Hf5Ta5MnN3O2 in Cmcm | ML-r2SCAN meta-GGA | plasma frequency 3.17 eV
crystalline Ta3HfN4 on amorphous Al2O3 | ML-r2SCAN meta-GGA (remark: a learned potential made the glass) | unrelaxed work of separation 1.04 J/m²
β-Al1.25In0.25Ga0.5O3/β-Al1.5In0.25Ga0.25O3, (010) orientation, at the in-plane lattice constant of β-AlGaO3 | an ML model of a dielectric-dependent hybrid + SOC (remark: this method failed a lab check) | electron barrier from the first layer into the second 0.24 eV
Cu2BeSiSe4(111) slab in I-42m, from the bulk band edges | ML-r2SCAN meta-GGA | ionization energy 5.17 eV
Ag2VO2(AsO4) in P-1, Mo_As center | ML-r²SCAN with HSE06 band edges (remark: further charges may be stable) | transition level above valence band (+1/0) 2.14 eV
Cr on Si(001), with segregated F | ML-r2SCAN meta-GGA | interface energy 0.30 J/m²
amorphous SiO2/HfO2 with an oxide layer of 50% Ge and 50% Y | ML-r2SCAN meta-GGA (remark: a learned potential made the glass; this method failed a lab check; the HfO2 is largely crystalline) | threshold shift -0.190 V
rocksaline MgMoN2 (0001) on top of monoclinic PbTi3O7 (001) | ML-r²SCAN+rVV10 with HSE06 band edges | valence offset (film less substrate) 3.01 eV
Ge dissolved in W at 700 K | ML-r2SCAN meta-GGA | free energy of segregation to grain boundaries -1.50 eV
MgZn2TeO6(110) slab in C2/c, from the bulk band edges | ML-HSE06 hybrid DFT | ionization energy 8.23 eV
RbBaBiTeO6(311) slab in F-43m | ML-r2SCAN meta-GGA | surface energy 0.78 J/m2
Ti4Ru3Pt in Pmmm | ML-HSE06 hybrid DFT | predicted band gap 0.00 eV